1. Mn2Hf3Nb(VO4)6 (P6322): ML-r2SCAN+U maximum integrated spin magnetization within an atomic sphere 4.17 μB
2. Pd2In2O7 (Fd-3m): ML-DFT-r2SCAN frequency of the highest longitudinal optical (LO) mode at the Γ point 698 cm^-1